Surrogate-model predictions

## alpha-Al2O3 [R-3c], C on O's site next to Sc on Al's site
estimated HSE results
E_bind (positive means attraction) for (C_O–Sc_Al)^6+ formed from C_O^6+ + Sc_Al^0: 0.29 eV

## baddeleyite-type hafnium oxide, Mn–vacancy defect pair (Mn_i–V_Hf)
ML-HSE results
E_bind (positive means attraction) for (V_Hf–Mn_i)^2+ formed from V_Hf^0 + Mn_i^2+: 4.97 eV

## 3C-silicon carbide, Te–Be defect pair (Te_Si–Be_Si)
surrogate HSE results
E_bind (positive means attraction) for E_F = E_v + E_g/2: 1.78 eV

## hafnium silicate [I4_1/amd], Si–Nb defect pair (Si_Hf–Nb_Hf)
estimated HSE results
E_bind (positive means attraction) for (Nb_Hf–Si_Hf)^+ formed from Nb_Hf^+ + Si_Hf^0: 0.16 eV